Estimates from a network trained on simulations for known or invented materials (not calculations)

formula; space group; system; method; result
lithium lutetium beryllium fluoride Li3Lu3BeF14; Pnma, #62; -; ML-DFT-r2SCAN; ε_inf 2.18
chalcopyrite MgGeP2(110) on a cubic PbTe(110) substrate; -; -; ML-r²SCAN+rVV10 with HSE06 band edges; valence band offset ΔE_v (positive if lower in PbTe) -0.39 eV
ML Sb2Te3 supported on WSi2(110); -; -; ML-r²SCAN+rVV10; work of separation without relaxation 1.38 J/m2
YZr2ZnCrAu2; P63/mmc; -; ML-DFT-r2SCAN; ρ(300 K) 98 micro-ohm cm
titanium telluride TiTe2; P-3m1, #164; Ti_Te + Te_Ti antisite pair, charge: 0; ML-r²SCAN+rVV10; total energy change on exchanging the positions of two nearby atoms 4.58 eV
Fe2NiIr; I4/mmm; (001) surface; ML-DFT-r2SCAN; WF 4.56 eV
Co2PBe2; P4/mmm; -; ML-DFT-r2SCAN; incompressibility 189 GPa
Al3Sb; R3m; neutral Al vacancy, Al-rich; ML-r²SCAN+rVV10; ΔE_f 0.29 eV